Rough figures, taken from calculations and perturbed at random

compound & system & theory & remark & result \\
\hline
monoclinic gallium oxide & Si–S complex (Si_Ga–S_O) & approximate HSE06 hybrid DFT & - & complex binding energy for neutral defects (energy cost of separating the pair) -0.54 eV \\
4H-silicon carbide & F–C complex (F_i–C_i) & approximate HSE06 hybrid DFT & the host may rearrange around C_i–F_i(+1) & complex binding energy for (C_i–F_i)^{•} from C_i^{••} + F_i′ (energy cost of separating the pair) 2.66 eV \\